Properties predicted by machine learning for materials that may not exist

Compound, Symmetry, Theory, Remark, Result
amorphous Si56K27B17 oxide, -, ML-r2SCAN+rVV10, a learned potential made the glass, ρ 2.18 g/cc
ScBa2In2, P-3m1, ML-r2SCAN, -, intrinsic resistivity at 300 K 110 uOhm cm
V3B2RhO12, #1, "ML-HSE06, on the structure from r2SCAN+U", -, optical dielectric constant ε∞ calculated with HSE06 4.31
HgIn2Te4, I-42m, ML-r2SCAN+rVV10, -, hole effective mass 0.46 m_0
Bi2Pd9Y, #123, ML-r2SCAN, -, plasma frequency 2.83 eV
SiSnGeAs4, #121, ML-r2SCAN, -, rigidity modulus 32.9 GPa
TlAlF4 (thallium tetrafluoroaluminate), #140, ML-r2SCAN, -, predicted Eg 4.70 eV
SnRh6Al (112) surface, #123, ML-r2SCAN, -, surface formation energy 1.80 J/m^2
P63/mmc PtSb(10-10) on P42/mnm FeGa3(111), -, ML-r2SCAN+rVV10 with HSE06 band edges, this method failed a lab check, ΦBn 0.41 eV
Rb2AlNp3O12, Cmc21, ML-r2SCAN, -, me* 7.7 m_0
NbGaTe2, #166, ML-r2SCAN+rVV10, -, rigidity modulus 27.1 GPa
CrTi2Ge6 (001) surface, #21, an ML model of the study of adsorption in HSE06+D4 (starting from r2SCAN's structures), -, adsorption energy E_ads of HCOO calculated using HSE06 with the D4 dispersion correction -2.25 eV